Surrogate-model predictions

Calculations on Sr(0001) with a Ta₂C(01-11) overlayer with ML-r2SCAN+rVV10 yield a work of separation of 1.82 J/m².

Calculations on PbBrF(001) with a MgO(100) overlayer with ML-r2SCAN+rVV10 yield a work of separation of 0.32 J/m².